Learned estimates of DFT results for known or invented materials (not simulated directly).

compound, functional, valence band offset E_v(CaGe2O5) − E_v(CuInS2) [eV]
P-1 CaGe2O5(100) on I-42d CuInS2(110), ML-r2SCAN+rVV10 with HSE06 band edges, -3.01